Within ML-r2SCAN, CuGe<sub>4</sub>PtSc<sub>2</sub> (I4/m, no. 87) is found to have a solar-weighted absorptance of an optically thick sample of 40.4 %.
Within ML-r2SCAN, AsAuTa<sub>2</sub> (Fm-3m, no. 225) is found to have a solar-weighted absorptance of an optically thick sample of 42.8 %.
AlCrMnSr (F-43m, no. 216) was studied in ML-r2SCAN, where its solar-weighted absorptance of an optically thick sample equals 49.7 %.
Within ML-r2SCAN, La2IrPd3Si4 (P-4m2) is found to have a solar-weighted absorptance of an optically thick sample of 43.4 %.
YSc3C2Se2 (P3m1) was studied in ML-r2SCAN, where its solar-weighted absorptance of an optically thick sample equals 63.6 %.
GaNb<sub>2</sub> (I4/mcm, no. 140) was studied in ML-r2SCAN, where its solar-weighted absorptance of an optically thick sample equals 41.6 %.
NbNiSn2 (P63/mmc) was studied in ML-r2SCAN, where its solar-weighted absorptance of an optically thick sample equals 46.9 %.
Within ML-r2SCAN+rVV10, HfIn6Po10 (P3) is found to have a solar-weighted absorptance of an optically thick sample of 59.9 %.
Within ML-r2SCAN, Co<sub>7</sub>IrLa<sub>8</sub>Ni<sub>8</sub> (I4/m, no. 87) is found to have a solar-weighted absorptance of an optically thick sample of 41.3 %.
Ge2MnPd2 (P4/mbm) was studied in ML-r2SCAN, where its solar-weighted absorptance of an optically thick sample equals 40.0 %.
GeTi8 (I4/mmm) was studied in ML-r2SCAN, where its solar-weighted absorptance of an optically thick sample equals 39.9 %.
Within ML-r2SCAN, Au<sub>7</sub>Cd<sub>9</sub>Cu<sub>3</sub>Y<sub>3</sub> (I4/mmm, no. 139) is found to have a solar-weighted absorptance of an optically thick sample of 29.6 %.
AlCu<sub>2</sub>Ga<sub>3</sub> (P-3m1, no. 164) was studied in ML-r2SCAN, where its solar-weighted absorptance of an optically thick sample equals 21.2 %.
AuIn<sub>8</sub>La<sub>2</sub> (P4/mmm, no. 123) was studied in ML-r2SCAN, where its solar-weighted absorptance of an optically thick sample equals 29.3 %.
Within ML-r2SCAN, Al<sub>3</sub>Ga<sub>4</sub>IrLa<sub>2</sub> (P-4m2, no. 115) is found to have a solar-weighted absorptance of an optically thick sample of 38.6 %.
Within ML-r2SCAN, AgAsIrMgMn (Cm, no. 8) is found to have a solar-weighted absorptance of an optically thick sample of 49.8 %.
AcCuON (P4/nmm) was studied in ML-r2SCAN, where its solar-weighted absorptance of an optically thick sample equals 74.8 %.
La<sub>6</sub>Mg<sub>5</sub>Sb (Cmmm, no. 65) was studied in ML-r2SCAN, where its solar-weighted absorptance of an optically thick sample equals 40.3 %.
SeY<sub>2</sub>Zn (Cmcm, no. 63) was studied in ML-r2SCAN, where its solar-weighted absorptance of an optically thick sample equals 45.2 %.
Within ML-r2SCAN, MgNZr<sub>2</sub> (P6<sub>3</sub>/mmc, no. 194) is found to have a solar-weighted absorptance of an optically thick sample of 47.4 %.
Within ML-r2SCAN, HfPd<sub>6</sub>Sb (P4/mmm, no. 123) is found to have a solar-weighted absorptance of an optically thick sample of 43.3 %.
Within ML-r2SCAN, Mn<sub>7</sub>Mo<sub>4</sub>Ta<sub>6</sub>UZr (P4/mmm, no. 123) is found to have a solar-weighted absorptance of an optically thick sample of 38.5 %.
Within ML-r2SCAN, ThNi9P2 (I41/amd) is found to have a solar-weighted absorptance of an optically thick sample of 38.7 %.
Within ML-r2SCAN, Sr9Nb2In6Ni4 (Fmmm) is found to have a solar-weighted absorptance of an optically thick sample of 43.6 %.